Estimates, from a fitted model

For each compound: ML-estimated elastic constant C11 [GPa]; ML-estimated Debye characteristic temperature [kelvins]
Nb$_{0.7}$Mo$_{0.3}$ | 305, 324
SrAgF$_{3}$ | 103, 267
FeCuPrBaO$_{5}$ | 251, 388
TiCu$_{2}$O$_{4}$ [R-3] | 225, 462
Ir0.18Co0.82 | 301, 395
K$_{2}$SeI$_{6}$ | 19.2, 113
Nb0.8Mo0.2 | 274, 290
FeTiTa | 282, 335
Ti$_{0.87}$V$_{0.13}$ [Im-3m] | 130, 303
VAsO$_{4}$ | 173, 436
DyY2Zn2 | 90, 240
Cu$_{0.93}$Co$_{0.07}$ | 193, 346
Rh$_{0.3}$Cu$_{0.7}$ | 234, 351
Sr$_{3}$N$_{2}$ | 99, 292
MgNb2Cu3O9 | 189, 435
AuNaK$_{2}$F$_{6}$ | 69, 267
TmBr$_{3}$ | 40.4, 139
La$_{2}$SeF$_{4}$ [R-3m] | 152, 318
Cd$_{0.98}$Ag$_{0.02}$ | 97, 194
TmRh2Ge2 | 216, 311
Al$_{1.09}$O$_{2.91}$ | 305, 843
InW5 | 400, 313
SrBi$_{2}$Cu | 86, 169
TiC0.182O0.728 | 434, 676
Ir$_{0.85}$Ni$_{0.15}$ | 497, 379
Al$_{2}$K$_{3}$As$_{2}$P | 56, 236
Zr$_{0.05}$Hf$_{0.95}$O$_{2}$ | 377, 483
BiAgRb$_{2}$Cl$_{6}$ | 43.1, 164
W$_{5}$PB$_{2}$ | 523, 405
Y0.47La0.53 | 54, 175
PbMg0.07Nb0.93O3 | 173, 317
CaKF$_{3}$ | 111, 419